Approximate values from a learned model for possibly hypothetical materials (not first-principles results):

compound; symmetry; system; functional; remark; result
magnesium pyroarsenate; C2/m; V_O defect, growth conditions most conducive to defect formation; ML-r²SCAN with HSE06 band edges; further charges may be stable; formation energy with Fermi level in mid gap 0.73 eV
amorphous niobium-germanium (27 at.% Nb and 73 at.% Ge); -; -; ML-r²SCAN; "a learned potential made the glass; the modulus is about 15% above a fully relaxed glass's"; Young's modulus 96 GPa
Fe12GaSr3Si3C; Pm; -; ML-r²SCAN; -; plasma frequency 1.84 eV
SnGaBiO5; P2/m; (0 0 1) slab; ML-r²SCAN; -; ionization energy 6.13 eV
Bi2Ag2TeF6; P-6m2; -; ML-r²SCAN; without LO-TO splitting; highest zone-center phonon 358 cm⁻¹
C10H12N4O3; P2_1; -; ML-HSE06; -; estimated band gap 4.07 eV
CsBiC2O6; R3; temp. 300 K; ML-r²SCAN; -; isotopically pure lattice thermal conductivity 0.78 W/(m K)
TbRbTe2; R-3m; -; ML-r²SCAN+rVV10; -; mean lattice thermal conductivity with one isotope of each element at 300 K by the Boltzmann equation in r2SCAN 2.64 W/(m K)
NbLi3Se2S2; Cmm2; V_Nb defect; ML-r²SCAN with HSE06 band edges; further charges may be stable; transition level above valence band (0/-1) 2.03 eV
ScSi/α-Ga2O3(0001) interface; -; -; ML-r²SCAN; -; interface energy -5.18 J/m²
Pb4Cu2VN3O5; Pm-3m; Vac_Pb^× defect, lead chemical potential at its upper limit; ML-r²SCAN; -; formation energy 1.81 eV
Al5CoFe; Cmcm; (0 1 0) slab; ML-r²SCAN; -; work function 4.22 eV
V2CuP32Pd7; C2/c; -; ML-HSE06; -; estimated band gap 0.06 eV
GaN channel with a Zr0.7La0.3O1.13N0.48 dielectric; -; -; ML-r²SCAN with hybrid band edges; "a learned potential made the glass; this method failed a lab check"; electron barrier 0.96 eV
O5Al2Ir3; R-3m; -; ML-r²SCAN; -; mean linear thermal expansion at 300 K 5.7 ppm/K
C12H14I2N2Zn; C2/c; -; ML-r²SCAN+rVV10; -; shear modulus 4.49 GPa